Surrogate-model predictions

ML-r2SCAN gives interstitial Si diffusion in ZnS (F-43m) (zinc-blende, charge -2) an activation energy for migration of 1.01 eV.
ML-predicted r2SCAN gives O-site C with an adjacent O vacancy [+2] in SiO2 (α-quartz) a migration barrier of 3.73 eV.
surrogate r2SCAN gives mobile interstitial B in the +1 charge state in garnet Y3Al5O12 a kinetic barrier to long-range diffusion of 1.25 eV.
estimated HSE06 predicts that Ni(i) carrying total charge +1 in bixbyite Sc2O3 has a migration enthalpy of 0.85 eV.
surrogate r2SCAN gives interstitial Mo atoms carrying total charge +6 in TiO2 (anatase) a kinetic barrier to long-range diffusion of 2.3 eV.
surrogate HSE06 predicts that Hf_i [+4] in AlN (wurtzite) has an activation energy for migration of 1.92 eV.
estimated r2SCAN gives interstitial Al atoms in charge state -1 in BN (F-43m) (zinc-blende) a rate-limiting migration barrier of 2.69 eV.
surrogate HSE06 gives Mo on interstitial sites in the +2 charge state in CaF2 (Fm-3m) (fluorite-type) a migration barrier of 1.98 eV.
ML-HSE06 predicts that the Re_Ga–V_Ga complex [-3] in Ga2O3 (C2/m) (β-phase) has a rate-limiting migration barrier of 2.75 eV.
ML-r2SCAN predicts that Ca substituting Ta and migrating via a Ta vacancy in TaC (rock-salt) has a diffusion barrier of 4.67 eV.
ML-predicted r2SCAN gives the interstitial N atom, q = +2 in SnO2 (rutile) a migration barrier of 1.05 eV.
ML-HSE06 gives Sb(i) [+5] in BeO (wurtzite) a migration energy of 4.11 eV.
ML-predicted r2SCAN gives zirconium migration by the interstitial mechanism in WS2 (P63/mmc) (bulk 2H, charge 0) a hopping barrier for long-range diffusion of 1.55 eV.
surrogate r2SCAN gives diffusing Hf interstitials [+1] in Ge (diamond-cubic) a migration barrier of 1.67 eV.
estimated r2SCAN predicts that Lu on N moving with a neighbouring V_N in TaN (WC-type) has a migration barrier of 4.87 eV.
estimated r2SCAN predicts that Ru atom at an interstitial site [+2] in zinc-blende GaSb has a rate-limiting migration barrier of 0.98 eV.